* C13H14AgClN2O4S2 in P-1: ML-r2SCAN+rVV10 me* 6.1 mₑ
* CeBaK2O4 in P2/m: ML-r²SCAN me* 28 mₑ
* InDyI3Br in P21/c: ML-r2SCAN+rVV10 me* 1.16 mₑ
* Sn22GdSbO48 in Cmm2: ML-HSE06 with spin-orbit coupling where it matters, over all directions me* 0.272 mₑ
* Zr3Ag2OF12 in R-3m: ML-r²SCAN me* 1.03 mₑ
* AgZnBF6 in P1: ML-r²SCAN me* 0.65 mₑ
* RbMg4SbP2 in P4/mmm: ML-r2SCAN+rVV10 me* 0.35 mₑ
* Sr2H5KN3O4PS in P-1: ML-r2SCAN+rVV10 me* 0.54 mₑ
* C7H5ClO2Ru in P21/c: ML-r2SCAN+rVV10 me* 5.3 mₑ
* BeZn2CdTe4 in Pmc21: ML-r2SCAN+rVV10 me* 0.198 mₑ
* La3CaNa3Te8O25 in P1: ML-r²SCAN me* 2.36 mₑ
* Fr3Ag3Sb2 in R-3m: ML-r2SCAN+rVV10 me* 0.32 mₑ